Estimates from a network trained on simulations for real and hypothetical materials:

With ML-r2SCAN, we obtain for CsMn4CoBi4 in C2/m a size of the spin polarisation at Fermi level of 25.7 %.

Calculations on Au4 Ga6 Pd4 Sc1 in #74 with ML-r2SCAN yield a wavelength (dip in reflectance) of 502 nm.